Values estimated by a neural network for real and hypothetical materials

Task: estimate the ML-r²SCAN+U result for Sr4LaCrMoWO12 [P21].
Answer: formation enthalpy -3.0 eV/atom

Q: What does ML-r²SCAN give for Pt3Cu/amorphous Al2O3, interfacial oxygen 7 nm⁻² (remark: a learned potential made the glass)?
A: The work per unit area to separate the interface without relaxation is 1.7 J/m^2.

Q: What does ML-r²SCAN+rVV10 give for OsAs2(010) on PtCoO2(0001), coincidence cell 2 (remark: this method failed a lab check)?
A: The work per unit area to separate the interface into two free surfaces is 4.0 J/m^2.

Task: estimate the ML-r²SCAN+rVV10 result for monolayer α-In2Se3 (octahedral In down) on NiAl(110).
Answer: energy per unit area to separate the interface into unrelaxed slabs 2.3 J/m^2

Task: estimate the ML-r²SCAN result for K2PdCu3F12 [C2/m].
Answer: estimated bandgap 0.7 eV

Task: estimate the ML-r²SCAN result for Sc2Fe22Ge2B35Ru7 [P-62m, #189].
Answer: G 157 GPa

Task: estimate the ML-r²SCAN+rVV10 result for Co(SeH)Se [R3m, #160].
Answer: hole mass 1.2 m₀

Q: What does ML-r²SCAN give for YbWO(01-12) [R-3m, #166]?
A: The E_surf is 1.5 J/m^2.

Q: What does ML-r²SCAN give for TiNb3Mn2N2 [R-3m, #166]?
A: The room-temperature resistivity is 73 uOhm cm.

Q: What does ML-r²SCAN+U give for Mg2Ti4O9 [P-3c1, #165]?
A: The electron effective mass m* is 5 m₀.

Task: estimate the ML-r²SCAN result for CsZnInP2 [Cccm] (temperature: 300).
Answer: isotropic average of the lattice thermal conductivity tensor at 300 K without isotopic disorder (phonon Boltzmann equation, r2SCAN meta-GGA) 2.1 W/mK

Q: What does ML-r²SCAN+rVV10 give for BaCa2Sb2 [P-3m1, #164]?
A: The hole mass is 1.1 m₀.

Task: estimate the ML-r²SCAN result for a neutral N vacancy in Ti5NbN6 [C2/m, #12] (N-rich limit).
Answer: E_form 2.6 eV

Task: estimate the ML-HSE06 result for Y5Zn2NiRh3 [Pnma, #62].
Answer: estimated bandgap 0.0 eV

Task: estimate the ML-r²SCAN+rVV10 result for Cs3In2Cl6 [I4/mmm, #139].
Answer: formation enthalpy -1.8 eV/atom

Task: estimate the ML-r²SCAN result for Ba2HfSnO6 [Fm-3m] (remark: without LO-TO splitting).
Answer: top zone-centre optical mode 786 cm⁻¹